# ML estimates (not calculations)

1. Ac₂Sc₄Si₉Ge₂ (112) (Imma): ML-r²SCAN surface energy per unit area 1.0 J m⁻²
2. Rb₂Te₂ (213̄0) (P6₃/mmc): ML-r²SCAN+rVV10 surface energy per unit area 0.3 J m⁻²
3. Sc₃AuN (130) (Cmcm): ML-r²SCAN surface energy per unit area 1.3 J m⁻²
4. Cu₈AgGa₂₇As₁₈Se₁₈ (001) (P4̄m2): ML-r²SCAN surface energy per unit area 0.4 J m⁻²
5. Al₄GeSb₂Te (101) (I4̄): ML-r²SCAN surface energy per unit area 0.8 J m⁻²
6. Ta₇Ir₆B₈ (325̄0) (P6/m): ML-r²SCAN+rVV10 surface energy per unit area 3.1 J m⁻²
7. Y3AlCd3O8 (C2/m), (100) surface: ML-r²SCAN surface energy per unit area 0.6 J m⁻²
8. ZnMnO2 (Pna21), (010) surface: ML-r²SCAN surface energy per unit area 1.1 J m⁻²
9. V2CrNi6 (C2/m), (100) surface: ML-r²SCAN surface energy per unit area 2.6 J m⁻²
10. Ta₃Si₁₀Te₅ (001) (P4mm): ML-r²SCAN+D4 surface energy per unit area 0.2 J m⁻²
11. LiY₂F₇ (011̄2) (R3̄m): ML-r²SCAN surface energy per unit area 0.5 J m⁻²
12. C6H2F4 (P21/c), (110) surface: ML-r²SCAN+rVV10 surface energy per unit area 0.1 J m⁻²
13. WMoS4 (Pm), (001) surface: ML-r²SCAN+rVV10 surface energy per unit area 0.2 J m⁻²
14. Sn₆SeS₅ (101̄0) (P31m): ML-r²SCAN+rVV10 surface energy per unit area 0.3 J m⁻²
15. CdV₃Cl₈ (0001) (P3̄m1): ML-r²SCAN+U+rVV10 surface energy per unit area 0.1 J m⁻²
16. zirconium nitride fluoride (001) (P4/nmm): ML-r²SCAN surface energy per unit area 0.8 J m⁻²
17. Ca11In3Fe4 (C2/m), (100) surface: ML-r²SCAN surface energy per unit area 0.6 J m⁻²
18. C₁₆H₁₄ (101̄) (P2₁): ML-r²SCAN+rVV10 surface energy per unit area 0.1 J m⁻²
19. rubidium zinc chloride (010) (P2₁/m): ML-r²SCAN surface energy per unit area 0.1 J m⁻²
20. Th₄PtHg (001) (I422): ML-r²SCAN+rVV10 surface energy per unit area 1.4 J m⁻²
21. Ba₂MgSn₉Ge₃Ir₆ (010) (Cmmm): ML-PBEsol surface energy per unit area 0.7 J m⁻²
22. Fe2VGe (Fm-3m), (111) surface: ML-r²SCAN surface energy per unit area 2.3 J m⁻²
23. AgAlSnS₄ (001) (P4₃22): ML-r²SCAN surface energy per unit area 0.5 J m⁻²
24. LiTl₃VSe₂F₅ (102̄) (P2₁/m): ML-r²SCAN surface energy per unit area 0.2 J m⁻²